Machine-learning estimates, not calculations

{"formula": "indium phosphide", "case": "vacant phosphorus site adjacent to substitutional chlorine on the phosphorus site", "xc": "ML-estimated hybrid DFT (HSE06)", "remark": "shallow levels aren't counted", "(3+/+) defect level above the top of the valence band [eV]": 0.49}
{"formula": "bixbyite indium oxide", "sg": "Ia-3", "case": "fluorine at an interstitial site adjacent to substitutional barium on the indium site", "xc": "estimated hybrid DFT (HSE06)", "remark": "shallow levels aren't counted", "(0/−) defect level above the top of the valence band [eV]": 1.01}
{"formula": "gallium arsenide", "case": "manganese at an interstitial site adjacent to a vacant gallium site", "xc": "ML-hybrid DFT (HSE06)", "remark": "shallow levels aren't counted", "(0/−) defect level above the top of the valence band [eV]": 0.35}
{"formula": "HZO", "sg": "Pc", "case": "substitutional nitrogen on the oxygen site adjacent to substitutional barium on the zirconium site, chemically ordered alloy", "xc": "estimated hybrid DFT (HSE06)", "remark": "shallow levels aren't counted", "(−/3−) defect level above the top of the valence band [eV]": 2.8}